Estimated by a model fitted to DFT

formula, theory, remark, result
MgCu2(110) [Fd-3m]/AlInP2(100) [P-4m2] [zincblende (110)] junction, ML-estimated r2SCAN+rVV10, this method failed a lab check: work of separation, work per unit area to separate the interface into two free surfaces 1.84 J/m²
MgF2(100) [P4_2/mnm]/CsF(100) [Fm-3m] junction, ML-estimated r2SCAN+rVV10, -, work per unit area to separate the interface into two free surfaces 0.27 J/m²
Nb2B3(010) [Cmcm]/MoO2(100) [P2_1/c] junction, ML-estimated r2SCAN+rVV10, -, work per unit area to separate the interface into two free surfaces 2.84 J/m²
Ni(110) [Fm-3m]/NbAu2(10-11) [P6/mmm] junction, ML-estimated r2SCAN+rVV10, -, work per unit area to separate the interface into two free surfaces 3.77 J/m²
Rh(001) in contact with bixbyite-structured Y2O3(110), ML-estimated r2SCAN+rVV10, this method failed a lab check: a work of adhesion's change between two substrates, reversible work per unit area to separate the interface into two free surfaces 1.76 J/m²
TiN(100) [Fm-3m]/NiSi(001) [Pnma] junction, ML-estimated r2SCAN+rVV10, -, work per unit area to separate the interface into two free surfaces 1.73 J/m²
TmAu(111) [Pm-3m]/BaSnO3(100) [Pm-3m] junction, ML-estimated r2SCAN+rVV10, this method failed a lab check: work of separation, work per unit area to separate the interface into two free surfaces 3.27 J/m²
Mo5Si3(110) [I4/mcm]/PtTe(0001) [R-3m] junction, ML-estimated r2SCAN+rVV10, -, work per unit area to separate the interface into two free surfaces 1.85 J/m²
P4/mmm TiAlN2(110) [rock salt (100)] on F-43m GaSb(110), ML-estimated r2SCAN+rVV10, this method failed a lab check: work of separation, work per unit area to separate the interface into two free surfaces 0.69 J/m²
TiGe2(010) [Fddd]/CoSn(0001) [P6/mmm] junction, ML-estimated r2SCAN+rVV10, -, work per unit area to separate the interface into two free surfaces 3.62 J/m²
V3B2(100) [P4/mbm]/Co2FeAl(111) [Fm-3m] junction, ML-estimated r2SCAN+rVV10, -, work per unit area to separate the interface into two free surfaces 5.47 J/m²
P63/mmc NbSe2(0001) on Fm-3m HfO2(111), ML-estimated r2SCAN+rVV10, this method failed a lab check: work of separation, work per unit area to separate the interface into two free surfaces 0.53 J/m²
NbRu(110) [P4/mmm]/ZnSiAs2(110) [I-42d] junction, ML-estimated r2SCAN+rVV10, this method failed a lab check: work of separation, work per unit area to separate the interface into two free surfaces 2.83 J/m²
Pnma PtSi(101) on C2/c SrAl4O7(110), ML-estimated r2SCAN+rVV10, this method failed a lab check: work of separation, work per unit area to separate the interface into two free surfaces 1.52 J/m²
I4/mcm W5Si3(101) on R-3m Ba3P2O8(0001), ML-estimated r2SCAN+rVV10, this method failed a lab check: work of separation, work per unit area to separate the interface into two free surfaces 0.79 J/m²
Pm-3n V3Si(100) on Fm-3m Li2S(111), ML-estimated r2SCAN+rVV10, this method failed a lab check: work of separation, work per unit area to separate the interface into two free surfaces 1.01 J/m²
Hf5Si3(10-11) [P6_3/mcm]/CsPbBr3(010) [Pnma] junction, ML-estimated r2SCAN+rVV10, this method failed a lab check: work of separation, work per unit area to separate the interface into two free surfaces 1.77 J/m²
BaZrO3(110) [Pm-3m]/CdSnP2(101) [I-42d] junction, ML-estimated r2SCAN+rVV10, -, work per unit area to separate the interface into two free surfaces 0.88 J/m²
Re(0001) in contact with TiAl-ended antiperovskite-structured Ti3AlC(001), ML-estimated r2SCAN+rVV10, "this method has passed no lab check, and failed one on pairs that react", reversible work per unit area to separate the interface into two free surfaces 4.02 J/m²
SnTe(100) [Fm-3m]/ZnSb2O6(100) [P4_2/mnm] junction, ML-estimated r2SCAN+rVV10, -, work per unit area to separate the interface into two free surfaces 0.94 J/m²
I4/mmm Pa(101) on P21/c HfO2(10-1), ML-estimated r2SCAN+rVV10, this method failed a lab check: work of separation, work per unit area to separate the interface into two free surfaces 2.45 J/m²
C2/m Ta2Te3(20-1) on R-3m CsICl2(10-11), ML-estimated r2SCAN+rVV10, this method failed a lab check: work of separation, work per unit area to separate the interface into two free surfaces 0.23 J/m²
WP2(010) [Cmc2_1]/NaBr(110) [Fm-3m] junction, ML-estimated r2SCAN+rVV10, this method failed a lab check: work of separation, work per unit area to separate the interface into two free surfaces 0.23 J/m²
Tm(10-10) [P6_3/mmc]/Ti3AlN(100) [Pm-3m] junction, ML-estimated r2SCAN+rVV10, -, work per unit area to separate the interface into two free surfaces 2.6 J/m²
R3m GeTe(11-20) on P-3m1 PtS2(0001), ML-estimated r2SCAN+rVV10, -, work per unit area to separate the interface into two free surfaces 0.31 J/m²
NiGe(001) [Pnma]/Cu2HgGeS4(001) [I-42m] junction, ML-estimated r2SCAN+rVV10, this method failed a lab check: work of separation, work per unit area to separate the interface into two free surfaces 1.03 J/m²
P42/mnm NiF2(100) on P42/mnm MgTa2O6(100), ML-estimated r2SCAN+rVV10, -, work per unit area to separate the interface into two free surfaces 2.34 J/m²
BaSrTi2O6(110) [I4mm] [perovskite (100)]/LiF(100) [Fm-3m] junction, ML-estimated r2SCAN+rVV10, -, work per unit area to separate the interface into two free surfaces 1.33 J/m²
Fm-3m ZrO2(111) on Fm-3m LaP(100), ML-estimated r2SCAN+rVV10, -, work per unit area to separate the interface into two free surfaces 0.78 J/m²
Y2C(10-14) [R-3m]/TaC(100) [Fm-3m] junction, ML-estimated r2SCAN+rVV10, -, work per unit area to separate the interface into two free surfaces 2.37 J/m²
Ca(111) in contact with lithium niobate-structured LiTaO3(10−10), ML-estimated r2SCAN+rVV10, this method failed a lab check: a work of adhesion's change between two substrates, reversible work per unit area to separate the interface into two free surfaces 1.53 J/m²
CuAu(101) [P4/mmm]/Ni3P(101) [I-4] junction, ML-estimated r2SCAN+rVV10, -, work per unit area to separate the interface into two free surfaces 2.72 J/m²